{"formula": "Bi₃Hf/amorphous ZrO₂ gate stack", "xc": "ML-r²SCAN", "remark": "a learned potential made the glass; this method failed a lab check", "effective work function (EWF) [eV]": 3.89}
{"formula": "crystalline AgHf/amorphous ZrO₂ gate stack, with 7 interfacial O atoms per nm²", "xc": "ML-r²SCAN", "remark": "a learned potential made the glass; this method failed a lab check", "effective work function (EWF) [eV]": 3.61}
{"formula": "largely disordered SnPd on amorphous HfO2", "xc": "ML-r²SCAN", "remark": "a learned potential made the glass; this method failed a lab check", "effective work function (EWF) [eV]": 4.43}
{"formula": "Bi₃Ba/amorphous HfO₂ gate stack, with 4.5 interfacial O atoms per nm²", "xc": "ML-r²SCAN", "remark": "a learned potential made the glass; this method failed a lab check", "effective work function (EWF) [eV]": 4.32}
{"formula": "crystalline MoOs on amorphous ZrO2", "xc": "ML-r²SCAN", "remark": "a learned potential made the glass; this method failed a lab check", "effective work function (EWF) [eV]": 4.21}
{"formula": "Cu₃Ta/amorphous HfO₂ gate stack, with 4.5 interfacial O atoms per nm²", "xc": "ML-r²SCAN", "remark": "a learned potential made the glass; this method failed a lab check", "effective work function (EWF) [eV]": 4.51}
{"formula": "Bi₃Zr/amorphous ZrO₂ gate stack", "xc": "ML-r²SCAN", "remark": "a learned potential made the glass; this method failed a lab check", "effective work function (EWF) [eV]": 3.93}
{"formula": "crystalline TaZr/amorphous Al₂O₃ gate stack, with 7 interfacial O atoms per nm²", "xc": "ML-r²SCAN", "remark": "a learned potential made the glass; this method failed a lab check", "effective work function (EWF) [eV]": 3.48}
{"formula": "crystalline TaN/amorphous ZrO₂ gate stack, with 7 interfacial O atoms per nm²", "xc": "ML-r²SCAN", "remark": "a learned potential made the glass; this method failed a lab check", "effective work function (EWF) [eV]": 5.11}
{"formula": "crystalline HfNbC₂/amorphous HfSiO₄ gate stack, with 7 interfacial O atoms per nm²", "xc": "ML-r²SCAN", "remark": "a learned potential made the glass; this method failed a lab check", "effective work function (EWF) [eV]": 4.10}
{"formula": "CuBe₃/amorphous HfO₂ gate stack", "xc": "ML-r²SCAN", "remark": "a learned potential made the glass; this method failed a lab check", "effective work function (EWF) [eV]": 3.60}
{"formula": "crystalline V₃Ru/amorphous HfO₂ gate stack", "xc": "ML-r²SCAN", "remark": "a learned potential made the glass; this method failed a lab check", "effective work function (EWF) [eV]": 3.93}
{"formula": "SbSr/amorphous ZrO₂ gate stack", "xc": "ML-r²SCAN", "remark": "a learned potential made the glass; this method failed a lab check", "effective work function (EWF) [eV]": 3.65}
{"formula": "largely disordered PtW/amorphous ZrO₂ gate stack", "xc": "ML-r²SCAN", "remark": "a learned potential made the glass; this method failed a lab check", "effective work function (EWF) [eV]": 4.34}
{"formula": "MoSc/amorphous SiO₂ gate stack", "xc": "ML-r²SCAN", "remark": "a learned potential made the glass; this method failed a lab check", "effective work function (EWF) [eV]": 3.34}
{"formula": "Sn3In on amorphous ZrO2", "xc": "ML-r²SCAN", "remark": "a learned potential made the glass; this method failed a lab check", "effective work function (EWF) [eV]": 4.17}
{"formula": "crystalline YTaN₂/amorphous HfO₂ gate stack, with 4.5 interfacial O atoms per nm²", "xc": "ML-r²SCAN", "remark": "a learned potential made the glass; this method failed a lab check", "effective work function (EWF) [eV]": 3.83}
{"formula": "GaNi/amorphous SiO₂ gate stack", "xc": "ML-r²SCAN", "remark": "a learned potential made the glass; this method failed a lab check", "effective work function (EWF) [eV]": 4.30}
{"formula": "Ru₃Hf/amorphous ZrO₂ gate stack", "xc": "ML-r²SCAN", "remark": "a learned potential made the glass; this method failed a lab check", "effective work function (EWF) [eV]": 4.20}
{"formula": "ScNi on amorphous ZrO2", "xc": "ML-r²SCAN", "remark": "a learned potential made the glass; this method failed a lab check", "effective work function (EWF) [eV]": 3.63}
{"formula": "InCu/amorphous SiO₂ gate stack", "xc": "ML-r²SCAN", "remark": "a learned potential made the glass; this method failed a lab check", "effective work function (EWF) [eV]": 4.11}
{"formula": "crystalline Mo₃Ta/amorphous Al₂O₃ gate stack, with 7 interfacial O atoms per nm²", "xc": "ML-r²SCAN", "remark": "a learned potential made the glass; this method failed a lab check", "effective work function (EWF) [eV]": 4.75}
{"formula": "crystalline IrMo/amorphous SiO₂ gate stack", "xc": "ML-r²SCAN", "remark": "a learned potential made the glass; this method failed a lab check", "effective work function (EWF) [eV]": 4.61}
{"formula": "Al₃Sr/amorphous ZrO₂ gate stack", "xc": "ML-r²SCAN", "remark": "a learned potential made the glass; this method failed a lab check", "effective work function (EWF) [eV]": 3.58}